Estimated by a model fitted to DFT

4H-silicon carbide, Ge_Si–Ag_Si center
functional: estimated DFT-HSE06
E_bind (neutral pair from neutral constituents, > 0 is attractive): -0.07 eV

monoclinic hafnium oxide, Nb_Hf–As_Hf center
functional: ML-DFT-HSE06
E_bind (As_Hf^- + Nb_Hf^- → (As_Hf-Nb_Hf)^2-, > 0 is attractive): 0.02 eV